Calculated results with some random noise added

approximate r2SCAN meta-GGA run on In2O3 (space group Ia-3), migration of the Y_In–V_In pair, bixbyite, q=-3 finished: migration barrier for 3D percolation = 2.49 eV
approximate r2SCAN meta-GGA run on NiSi2 (space group Fm-3m), migration of the Au_Ni–V_Ni pair, fluorite-type (remark: In r2SCAN the search met a form with two or more host atoms on other elements' sites, 3.1 eV under the path's top) finished: migration barrier for 3D percolation = 3.02 eV
approximate r2SCAN meta-GGA run on SnO (space group P4/nmm), Fe migration by the interstitial mechanism, tetragonal, charge +1, unpaired electrons: 3 finished: migration energy in the (0 0 1) plane = 0.45 eV
approximate r2SCAN meta-GGA run on ZnSe (space group F-43m), B diffusing interstitially, zinc-blende, q=+3 finished: migration barrier for 3D percolation = 0.9 eV
approximate r2SCAN meta-GGA run on Y3Al5O12 (space group Ia-3d), Ta diffusing interstitially, garnet, q=+2, unpaired electrons: 1 (remark: By the program's test, r2SCAN's top is a crossing of two electronic states, and not a smooth saddle) finished: migration barrier for 3D percolation = 1.27 eV
approximate r2SCAN meta-GGA run on TiC (space group Fm-3m), migration of the Mn_Ti–V_Ti pair, rock-salt (remark: The search reached its limit of time before it had tried every likely hop, so a lower path is likelier than usual; The C atoms round a vacancy of Ti can bond to each other in many ways, of which a search meets only some) finished: migration barrier for 3D percolation = 6.83 eV
approximate HSE06 hybrid DFT run on BAs (space group F-43m), migration of the Si_B–V_B pair, zinc-blende, q=-2 finished: migration barrier for 3D percolation = 3.46 eV
approximate r2SCAN meta-GGA run on BN (space group F-43m), migration of the Mg_B–V_B pair, zinc-blende, q=-4 (remark: The guest and the vacancy have formal charges of one sign, so they may repel, and be kept together only by the definition) finished: migration barrier for 3D percolation = 3.28 eV
approximate r2SCAN meta-GGA run on TaN (space group P-6m2), Ga migration by the vacancy mechanism, WC-type, on Ta's site, paired with a vacancy of Ta finished: migration energy in the (0 0 1) plane = 3.34 eV
approximate r2SCAN meta-GGA run on WS2 (space group P6_3/mmc), Mo diffusing interstitially, bulk 2H, q=0 (remark: r2SCAN's barrier changed by -0.24 eV from the smaller supercell to the larger, so it may not be converged in the cell's size; In r2SCAN, at the lowest form or the saddle, the supercell's whole layers have slid past each other by 0.3 Å, which one atom in a real crystal can't cause, so the real barrier may differ) finished: migration energy in the (0 0 1) plane = 0.8 eV
approximate r2SCAN meta-GGA run on YF3 (space group Pnma), Ga diffusing interstitially, orthorhombic, q=+1 finished: migration barrier height along [0 1 0] = 0.44 eV
approximate HSE06 hybrid DFT run on GaAs (space group F-43m), Br diffusing interstitially, zinc-blende, q=-1 finished: migration barrier for 3D percolation = 0.95 eV
approximate r2SCAN meta-GGA run on ZnTe (space group F-43m), O migration by the interstitial mechanism, zinc-blende, charge 0 finished: migration barrier for 3D percolation = 0.71 eV
approximate HSE06 hybrid DFT run on BeO (space group P6_3mc), Cl diffusing interstitially, wurtzite, q=-1 finished: migration barrier for 3D percolation = 1.89 eV
approximate HSE06 hybrid DFT run on ordered Hf0.5Zr0.5O2 (space group Pc), P diffusing interstitially, ordered ferroelectric, q=+5 (remark: r2SCAN's barrier changed by -0.33 eV from the smaller supercell to the larger, so it may not be converged in the cell's size) finished: migration barrier height along [1 0 0] = 1.68 eV
approximate r2SCAN meta-GGA run on Ge (space group Fd-3m), Mn diffusing interstitially, diamond-cubic, q=+2, unpaired electrons: 5 finished: migration barrier for 3D percolation = 0.68 eV
approximate r2SCAN meta-GGA run on LaAlO3 (space group R-3c), Ga diffusing interstitially, rhombohedral, q=+1 finished: migration barrier for 3D percolation = 0.38 eV
approximate r2SCAN meta-GGA run on TiO2 (space group I41/amd), Pt migration by the interstitial mechanism, anatase, charge +2 finished: migration barrier for 3D percolation = 1.69 eV
approximate r2SCAN meta-GGA run on Ir (space group Fm-3m), migration of the Sn_Ir–V_Ir pair, fcc finished: migration barrier for 3D percolation = 3.33 eV
approximate r2SCAN meta-GGA run on SnO2 (space group P42/mnm), Ge migration by the interstitial mechanism, rutile, charge +4 finished: migration barrier height along [0 0 1] = 0.31 eV
approximate HSE06 hybrid DFT run on SiO2 (space group P3_221), Na diffusing interstitially, α-quartz, q=+1 finished: migration barrier height along [0 0 1] = 0.24 eV
approximate r2SCAN meta-GGA run on ZrN (space group Fm-3m), Cu migration by the vacancy mechanism, rock-salt, on Zr's site, paired with a vacancy of Zr finished: migration barrier for 3D percolation = 2.96 eV
approximate r2SCAN meta-GGA run on SiC (space group P6_3mc), Pd diffusing interstitially, 4H, q=0 finished: migration energy in the (0 0 1) plane = 1.04 eV
approximate r2SCAN meta-GGA run on Ni (space group Fm-3m), Si migration by the vacancy mechanism, fcc, on Ni's site, paired with a vacancy of Ni finished: migration barrier for 3D percolation = 1.06 eV